{"formula": "monoclinic Sc₃YSe₆", "sg": "P2₁/m, #11", "case": "Mg_Sc", "xc": "ML-r2SCAN with HSE06 band edges", "remark": "further charges may be stable", "transition level above valence band (0/-1) [eV]": 0.00}
{"formula": "CuInTe2", "sg": "I-42d", "case": "Cu vacancy", "xc": "ML-DFT-HSE06", "remark": "further charges may be stable", "transition level above valence band (0/-1) [eV]": 0.05}
{"formula": "triclinic BaSb₂F₁₂", "sg": "P1̄, #2", "case": "N_F", "xc": "ML-r2SCAN+rVV10 with HSE06 band edges", "remark": "further charges may be stable", "transition level above valence band (0/-1) [eV]": 4.74}
{"formula": "orthorhombic Cd₄TeSe₃", "sg": "Pmm2, #25", "case": "Li_Cd", "xc": "ML-r2SCAN+rVV10 with HSE06 band edges", "remark": "further charges may be stable", "transition level above valence band (0/-1) [eV]": 0.04}
{"formula": "monoclinic C₁₆H₁₇N", "sg": "P2₁, #4", "case": "In_N", "xc": "ML-DD-RSH-CAM", "remark": "further charges may be stable", "transition level above valence band (0/-1) [eV]": 4.55}
{"formula": "InGa3As4", "sg": "P-43m", "case": "Mg on Ga's site", "xc": "ML-DFT-HSE06", "remark": "further charges may be stable", "transition level above valence band (0/-1) [eV]": 0.03}
{"formula": "GaAl3Sb4", "sg": "P-43m", "case": "Cu on Ga's site", "xc": "ML-DFT-HSE06", "remark": "further charges may be stable", "transition level above valence band (0/-1) [eV]": 0.06}
{"formula": "C13H18O6", "sg": "C2", "case": "N on O's site", "xc": "ML-r2SCAN with HSE06 band edges", "remark": "further charges may be stable", "transition level above valence band (0/-1) [eV]": 2.93}
{"formula": "orthorhombic Th₂Te₅", "sg": "Pbcn, #60", "case": "N_Te", "xc": "ML-r2SCAN with HSE06 band edges", "remark": "further charges may be stable", "transition level above valence band (0/-1) [eV]": 0.00}
{"formula": "rhombohedral AlGaAs₂", "sg": "R3m, #160", "case": "Asᵢ", "xc": "ML-DFT-HSE06", "remark": "further charges may be stable", "transition level above valence band (0/-1) [eV]": 0.98}
{"formula": "tetragonal AlAgS₂", "sg": "I4̄2d, #122", "case": "V_Ag", "xc": "ML-r2SCAN with HSE06 band edges", "remark": "further charges may be stable", "transition level above valence band (0/-1) [eV]": 0.37}
{"formula": "tetragonal SnCd₂SiAs₄", "sg": "I4̄, #82", "case": "Li_Cd", "xc": "ML-r2SCAN+rVV10 with HSE06 band edges", "remark": "further charges may be stable", "transition level above valence band (0/-1) [eV]": 0.02}
{"formula": "cubic BSb", "case": "Fe_B", "xc": "ML-r2SCAN with HSE06 band edges", "remark": "further charges may be stable", "transition level above valence band (0/-1) [eV]": 0.64}
{"formula": "rhombohedral V₂Ba₃O₈", "sg": "R3̄m, #166", "case": "N_O", "xc": "ML-DFT-HSE06", "remark": "further charges may be stable", "transition level above valence band (0/-1) [eV]": 2.42}
{"formula": "orthorhombic Ca₈B₅N₁₀I", "sg": "Imma, #74", "case": "Si_N", "xc": "ML-r2SCAN with HSE06 band edges", "remark": "further charges may be stable", "transition level above valence band (0/-1) [eV]": 2.17}
{"formula": "BaSe", "sg": "Fm-3m", "case": "Se vacancy", "xc": "ML-DD-RSH-CAM", "remark": "further charges may be stable", "transition level above valence band (0/-1) [eV]": 3.69}